Rough figures, taken from calculations and perturbed at random

| Crystal | Symmetry | Case | Functional | Remark | Result |
|---|---|---|---|---|---|
| wurtzite gallium nitride | - | (Mg_Ga + O_N) complex | approximate HSE06 | - | E_bind (> 0 is attractive) for neutral defects 4.2 eV |
| w-aluminum nitride | - | (Ge_Al + H_i) complex | approximate HSE06 | - | E_bind (> 0 is attractive) for Fermi level at the valence band maximum -0.77 eV |
| diamond cubic silicon | Fd-3m, no. 227 | (Au_Si + C_i) complex | approximate HSE06 | Au_Si–C_i(+1) can rearrange into a lower defect; Au_Si–C_i can rearrange into a lower defect | E_bind (> 0 is attractive) for Au_Si⁰ + C_i¹⁺ → (Au_Si–C_i)¹⁺ 1.26 eV |
| 4H-SiC | P63mc | Ga on Si's site next to O on C's site | approximate HSE06 | - | E_bind (> 0 is attractive) for Ga_Si¹⁻ + O_C¹⁺ → (Ga_Si–O_C)⁰ 1.13 eV |
| monoclinic zirconia | P2_1/c, no. 14 | (F_O + F_O) complex | approximate HSE06 | - | E_bind (> 0 is attractive) for F_O¹⁺ + F_O¹⁺ → (F_O–F_O)²⁺ -0.36 eV |
| hexagonal lanthanum oxide | - | (V_O + V_O) complex | approximate HSE06 | - | E_bind (> 0 is attractive) for V_O²⁻ + V_O⁰ → (V_O–V_O)²⁻ -0.04 eV |
| zincblende gallium arsenide | F-43m, no. 216 | (N_As + H_i) complex | approximate HSE06 | - | E_bind (> 0 is attractive) for N_As⁰ + H_i¹⁺ → (N_As–H_i)¹⁺ 1.79 eV |
| quartz-type germanium dioxide | - | (N_O + H_i) complex | approximate HSE06 | the host may rearrange around N_O(+2) | E_bind (> 0 is attractive) for Fermi level at the host's own trapped hole's level -1.95 eV |
| zincblende Si0.5Ge0.5 | F-43m, no. 216 | (C_Si + H_i) complex, chemically ordered alloy | approximate HSE06 | C_Si–H_i can rearrange into a lower defect; C_Si(0) can rearrange into a lower defect | E_bind (> 0 is attractive) for C_Si⁰ + H_i⁰ → (C_Si–H_i)⁰ 1.6 eV |
| zincite (zinc oxide) | - | (Al_Zn + V_Zn) complex | approximate HSE06 | - | E_bind (> 0 is attractive) for Fermi level at the valence band maximum 0.39 eV |
| h-boron nitride | - | (O_N + Si_B) complex | approximate HSE06 | - | E_bind (> 0 is attractive) for neutral defects 3.09 eV |
| m-hafnium oxide | - | (Lu_Hf + N_O) complex | approximate HSE06 | the host may rearrange around Lu_Hf–N_O(+5); Lu_Hf–N_O(+5) may not be converged; N_O(+5) may not be converged | E_bind (> 0 is attractive) for Lu_Hf⁰ + N_O⁵⁺ → (Lu_Hf–N_O)⁵⁺ 1.1 eV |